compound  space group  method  interband ε2 (0.75 eV)
V-In compound VIn  Fd$\bar{3}$m  ML-DFT-r2SCAN  24.6
iron rhodium antimonide FeRhSb$_{2}$  P$\bar{3}$m1  ML-DFT-r2SCAN  45.9
Zr-Cu-Al compound ZrCu$_{6}$Al$_{2}$  P$\bar{3}$m1  ML-DFT-r2SCAN  57
Y2InC2  P1  ML-DFT-r2SCAN  20.7
Cu$_{2}$Ga$_{2}$Mn$_{2}$NiRh  P$\bar{4}$m2  ML-DFT-r2SCAN  25.7
strontium palladium silicide SrPd$_{4}$Si$_{6}$  P$\bar{6}$m2  ML-DFT-r2SCAN  63
NiPt$_{5}$Ru$_{3}$Te$_{6}$  P$\bar{3}$  ML-DFT-r2SCAN  42.8
MgSc2AlPd2  R-3m  ML-DFT-r2SCAN  47.3
B$_{3}$Co$_{8}$Ga$_{3}$Ge$_{2}$  Im$\bar{3}$m  ML-DFT-r2SCAN  32.4
C$_{3}$NTa$_{4}$  R$\bar{3}$m  ML-DFT-r2SCAN  50.2
Co$_{3}$FeGePt$_{3}$Si$_{4}$  P4/nmm  ML-DFT-r2SCAN  28.4
Ag$_{8}$Ga$_{9}$Ge$_{3}$Pt$_{16}$  C2/m  ML-DFT-r2SCAN  49.6
Sc-Mg-Ga compound Sc$_{2}$MgGa$_{9}$  P4/mmm  ML-DFT-r2SCAN  66
Nb-Pt-Cu compound NbPt$_{2}$Cu  I4/mmm  ML-DFT-r2SCAN  39.6
Ag-Nb compound AgNb$_{2}$  P$\bar{3}$m1  ML-DFT-r2SCAN  60
Zn-Ga-Sc compound ZnGa$_{5}$Sc  P4/mmm  ML-DFT-r2SCAN  77
Ag$_{10}$As$_{2}$La$_{25}$Sb$_{3}$  P6$_{3}$/mcm  ML-DFT-r2SCAN  52
TaNb5Al2Fe4  P4/mmm  ML-DFT-r2SCAN  54
hafnium indium boride Hf$_{4}$InB$_{3}$  P6$_{3}$/mmc  ML-DFT-r2SCAN  22.6
PdZnAuSn2  P4/nmm  ML-DFT-r2SCAN  65
Ba-Pd-Tm compound Ba$_{3}$Pd$_{4}$Tm$_{4}$  Immm  ML-DFT-r2SCAN  38.6
Ni-Au-Al compound Ni$_{2}$Au$_{7}$Al$_{2}$  Imm2  ML-DFT-r2SCAN  60
Y-Pd-In compound Y$_{4}$PdIn$_{12}$  Im$\bar{3}$m  ML-DFT-r2SCAN  75
Mg-Ru-In compound Mg$_{3}$Ru$_{8}$In  R3m  ML-DFT-r2SCAN  64